According to ML-r2SCAN, amorphous Si0.72Al0.28Ox (remark: a learned potential made the glass) has a zero-frequency dielectric constant of 4.54.